Learned estimates of DFT results for real and hypothetical materials (not simulated directly).

When the (10$\bar{1}$2) surface plane of AuMgLaP$_2$ (No. 156) is calculated with ML-RPBE, the adsorption energy of CO calculated with the RPBE functional is -0.34 eV.
We ran ML-r2SCAN+rVV10 on RhTlNa$_2$Cl$_6$ (No. 148) and found that its average electron effective mass is 1.50 m_e.
When Ni$_2$Tl$_2$RbF$_7$ (No. 139) is calculated with ML-r2SCAN+U, the m$_h$* is 3.05 m_e.
When the (011) surface plane of Sr$_2$SiS$_4$ (No. 40) is calculated with ML-r2SCAN+rVV10, the ionization energy is 5.86 eV.
When the (001) surface of NiCuSi2 (P42/nmc) is calculated with ML-LDA, the workfunction is 4.85 eV.
When the (100) surface plane of ZnAu (No. 198) is calculated with ML-r²SCAN, the E$_{surf}$ is 0.89 J m-2.
We ran ML-r2SCAN+rVV10 on the gold(001)/zircon-structured yttrium orthovanadate (100) interface (remark: this method failed a lab check) and found that its interfacial work of separation is 0.60 J m-2.
When Cr$_4$GaZnSe$_8$ (No. 216) is calculated with ML-r²SCAN, the predicted band gap is 0.00 eV.
We ran ML-r²SCAN on the (10-11) surface of Bi4PdRu4Rh3O24 (P-3m1) and found that its E$_{surf}$ is 0.91 J m-2.
When L12 VRh$_3$(110) on top of hexagonal cadmium sulfide (10$\bar{1}$0) is calculated with ML-r2SCAN+rVV10 (remark: this method failed a lab check), the interfacial work of separation is 2.19 J m-2.
When the (010) surface plane of ZnCaSe$_2$ (No. 31) is calculated with ML-r2SCAN+rVV10, the ionization energy is 5.24 eV.
We ran ML-r2SCAN+rVV10 with HSE06 band edges on tetragonal copper zinc germanium sulfide (110) covered by cubic strontium oxide (100) and found that its barrier height for holes going from SrO to Cu$_2$ZnGeS$_4$ is -0.59 eV.
We ran ML-RPBE on the (001) surface plane of NiV$_7$ (No. 139) and found that its RPBE adsorption energy of N is -2.80 eV.
When the aluminum arsenide/In$_{0.875}$Al$_{0.125}$As$_{0.75}$Sb$_{0.25}$ interface on a (001) InP substrate is calculated with ML-HSE06 + spin-orbit coupling (remark: this method failed a lab check), the barrier height for holes going from AlAs to In$_{0.875}$Al$_{0.125}$As$_{0.75}$Sb$_{0.25}$ is -0.78 eV.
When AlIn$_4$Ag$_3$Ba$_2$ (No. 115) is calculated with ML-r²SCAN, the ω$_p$ is 4.41 eV.
We ran ML-HSE06 on amorphous Si$_{0.39}$Y$_{0.38}$Sc$_{0.23}$O$_{1.695}$ (remark: a learned potential made the glass) and found that its predicted E$_g$ including tail states is 5.61 eV.